ML-r2SCAN gives HfTi6Mn9Al3IrPt2 (R-3m) an imaginary part of the interband dielectric function at 1.25 eV of 33.8. ML-r2SCAN predicts that the Y-Ti-Ir compound YTiIr (P4/nmm) has an imaginary part of the interband dielectric function at 1.25 eV of 17.8. ML-r2SCAN gives the Mg-Cu-Ru-In compound MgCuRuIn (F-43m) an imaginary part of the interband dielectric function at 1.25 eV of 20.3. ML-r2SCAN gives nickel aluminum carbide (Ni3AlC2) (R-3m) an imaginary part of the interband dielectric function at 1.25 eV of 19.6. ML-r2SCAN+rVV10 gives La3UTe3 (R-3) an imaginary part of the interband dielectric function at 1.25 eV of 13.2. ML-r2SCAN gives the Zn-La-Pt compound ZnLaPt (P4/mmm) an imaginary part of the interband dielectric function at 1.25 eV of 25.4. ML-r2SCAN predicts that La7Pr8YGa2Si14Ru8 (Cmm2) has an imaginary part of the interband dielectric function at 1.25 eV of 23.8. ML-r2SCAN predicts that BaMg9Au3 (C2/m) has an imaginary part of the interband dielectric function at 1.25 eV of 29.5. ML-r2SCAN predicts that the Zr-Ru-Pt compound Zr2RuPt (P4/mmm) has an imaginary part of the interband dielectric function at 1.25 eV of 21.1. ML-r2SCAN gives HoRh2P2 (P4/nmm) an imaginary part of the interband dielectric function at 1.25 eV of 22.0. ML-r2SCAN+rVV10 predicts that strontium lanthanum antimonide (SrLa5Sb6) (C2/m) has an imaginary part of the interband dielectric function at 1.25 eV of 10.0. ML-r2SCAN predicts that SrRhAsSi2 (I-4m2) has an imaginary part of the interband dielectric function at 1.25 eV of 23.2. ML-r2SCAN predicts that the Pd-In-Al compound Pd2InAl (P21) has an imaginary part of the interband dielectric function at 1.25 eV of 28.0. ML-r2SCAN gives Zr2CuZn (P4mm) an imaginary part of the interband dielectric function at 1.25 eV of 30.8. ML-r2SCAN predicts that Hf4TaMo7 (R-3m) has an imaginary part of the interband dielectric function at 1.25 eV of 39.1. ML-r2SCAN gives lanthanum cobalt zinc nitride (La2CoZnN) (P4/mmm) an imaginary part of the interband dielectric function at 1.25 eV of 25.6. ML-r2SCAN gives Mg4Sc2FeCu3Ag3 (P42/mnm) an imaginary part of the interband dielectric function at 1.25 eV of 23.3. ML-r2SCAN gives the Hf-Ti-Al compound Hf3TiAl8 (R3m) an imaginary part of the interband dielectric function at 1.25 eV of 34.3. ML-r2SCAN gives La2Zr4AsP3 (P-4m2) an imaginary part of the interband dielectric function at 1.25 eV of 19.5. ML-r2SCAN gives lanthanum cerium nickel arsenide (La2Ce3Ni8As4) (Pc) an imaginary part of the interband dielectric function at 1.25 eV of 29.8. ML-r2SCAN predicts that molybdenum cobalt germanide (Mo3CoGe8) (C2/m) has an imaginary part of the interband dielectric function at 1.25 eV of 16.2. ML-r2SCAN+rVV10 gives La4ZrP5 (I4) an imaginary part of the interband dielectric function at 1.25 eV of 3.84. ML-r2SCAN gives yttrium palladium copper antimonide (YPdCuSb2) (I-4m2) an imaginary part of the interband dielectric function at 1.25 eV of 26.4. ML-r2SCAN predicts that Zr3FePdAuAl3 (P-6) has an imaginary part of the interband dielectric function at 1.25 eV of 35.5.